Machine-learning estimates, not calculations

Formula	Space group	Case	Method	Remark	Result
wurtzite GaN	P63mc	Li on Ga's site next to a vacancy of Ga	estimated HSE06 hybrid DFT	shallow levels aren't counted	transition level ε(0/1-) measured down from the CBM 1.93 eV
4H-SiC	P6_3mc, No. 186	complex of substitutional silver on the carbon site and silicon on the carbon site	ML-predicted HSE06 hybrid DFT	shallow levels aren't counted	transition level ε(3+/2+) measured down from the CBM 2.86 eV
monoclinic HfO2	P21/c	Mg on Hf's site next to Mo on Hf's site	ML-estimated HSE06 hybrid DFT	shallow levels aren't counted	transition level ε(2-/3-) measured down from the CBM 0.65 eV
diamond (C)	-	complex of substitutional silicon and fluorine in an interstitial position	estimated HSE06 hybrid DFT	shallow levels aren't counted	transition level ε(0/1-) measured down from the CBM 4.53 eV